According to ML-DFT-HSE06, amorphous SiMgTiO<sub>x</sub> (Si:Mg:Ti = 49:41:10) (remark: a learned potential made the glass) has a predicted E<sub>g</sub> (with band tails) of 4.55 eV. At the ML-DFT-r2SCAN level, amorphous Si-Y-La-O-N (cation ratio Si:Y:La = 44:40:16, N/(N+O) = 0.19) (remark: a learned potential made the glass) shows a predicted E<sub>g</sub> (with band tails) of 3.54 eV. According to ML-DFT-HSE06, amorphous Y-Si-Sc-O-N (cation ratio Y:Si:Sc = 44:43:13, N/(N+O) = 0.27) (remark: a learned potential made the glass) has a predicted E<sub>g</sub> (with band tails) of 4.34 eV. At the ML-DFT-HSE06 level, amorphous Si–Sb–Se (5 at.% Si, 26 at.% Sb and 69 at.% Se) (remark: a learned potential made the glass) shows a predicted band gap (tail states excluded) of 1.65 eV. At the ML-DFT-HSE06 level, Ge$_{0.53}$Al$_{0.32}$La$_{0.15}$O$_{1.765}$ glass (remark: a learned potential made the glass) shows a predicted E<sub>g</sub> (with band tails) of 4.95 eV. At the ML-DFT-r2SCAN level, amorphous SrTiSiO<sub>x</sub> (Sr:Ti:Si = 70:16:14) (remark: a learned potential made the glass) shows a predicted E<sub>g</sub> (with band tails) of 3.44 eV. According to ML-DFT-HSE06, amorphous SiAlMgO<sub>x</sub> (Si:Al:Mg = 53:33:14) (remark: a learned potential made the glass) has a predicted E<sub>g</sub> (with band tails) of 5.59 eV. At the ML-DFT-HSE06 level, amorphous Ge–Sb–Se (15 at.% Ge, 10 at.% Sb and 75 at.% Se) (remark: a learned potential made the glass) shows a predicted band gap (tail states excluded) of 2.10 eV. According to ML-r2SCAN+D3, amorphous Sb–Te (19 at.% Sb and 81 at.% Te) (remark: a learned potential made the glass) has a predicted band gap (tail states excluded) of 0.85 eV. According to ML-DFT-r2SCAN, amorphous Si-Al-Sr-O-N (cation ratio Si:Al:Sr = 43:42:15, N/(N+O) = 0.25) (remark: a learned potential made the glass) has a predicted E<sub>g</sub> (with band tails) of 3.43 eV. According to ML-DFT-r2SCAN, amorphous TiMgLaO<sub>x</sub> (Ti:Mg:La = 59:23:18) (remark: a learned potential made the glass) has a predicted E<sub>g</sub> (with band tails) of 3.18 eV. According to ML-DFT-r2SCAN, amorphous Si-Al-La-O-N (cation ratio Si:Al:La = 77:15:8, N/(N+O) = 0.35) (remark: a learned potential made the glass) has a predicted E<sub>g</sub> (with band tails) of 3.35 eV.